# Properties predicted by machine learning (not first-principles results)

At the ML-r2SCAN meta-GGA level, Na-doped Ta at 550 K shows a segregation free energy at grain boundaries (ΔF$_{seg}$) of -1.03 eV.
At the ML-r2SCAN meta-GGA level, Ca-doped Ta at 600 K shows a segregation free energy at grain boundaries (ΔF$_{seg}$) of -1.18 eV.
At the ML-r2SCAN meta-GGA level, Tc-doped Co at 700 K shows a segregation free energy at grain boundaries (ΔF$_{seg}$) of -0.24 eV.
According to ML-r2SCAN meta-GGA, Cr-doped Rh at 550 K has a segregation free energy at grain boundaries (ΔF$_{seg}$) of -0.11 eV.
At the ML-r2SCAN meta-GGA level, Cr-doped Ag at 800 K shows a segregation free energy at grain boundaries (ΔF$_{seg}$) of -0.03 eV.
According to ML-r2SCAN meta-GGA, Cd in Cu at 650 K has a segregation free energy at grain boundaries (ΔF$_{seg}$) of -0.50 eV.
At the ML-r2SCAN meta-GGA level, Cl-doped Ag at 650 K shows a segregation free energy at grain boundaries (ΔF$_{seg}$) of -0.49 eV.
According to ML-r2SCAN meta-GGA, Pt-doped Al at 550 K has a segregation free energy at grain boundaries (ΔF$_{seg}$) of -0.57 eV.
According to ML-r2SCAN meta-GGA, Na in Au at 500 K has a segregation free energy at grain boundaries (ΔF$_{seg}$) of -0.25 eV.
According to ML-r2SCAN meta-GGA, Sr-doped Mo at 550 K has a segregation free energy at grain boundaries (ΔF$_{seg}$) of -2.24 eV.
According to ML-r2SCAN meta-GGA, Ba-doped Al at 500 K has a segregation free energy at grain boundaries (ΔF$_{seg}$) of -2.25 eV.
At the ML-r2SCAN meta-GGA level, Y-doped Rh at 900 K shows a segregation free energy at grain boundaries (ΔF$_{seg}$) of -1.15 eV.
At the ML-r2SCAN meta-GGA level, Zr-doped Ru at 850 K shows a segregation free energy at grain boundaries (ΔF$_{seg}$) of -0.61 eV.
According to ML-r2SCAN meta-GGA, Ir in Ni at 700 K has a segregation free energy at grain boundaries (ΔF$_{seg}$) of -0.21 eV.
At the ML-r2SCAN meta-GGA level, Sr-doped Cu at 450 K shows a segregation free energy at grain boundaries (ΔF$_{seg}$) of -1.99 eV.
According to ML-r2SCAN meta-GGA, Tc-doped W at 500 K has a segregation free energy at grain boundaries (ΔF$_{seg}$) of -0.65 eV.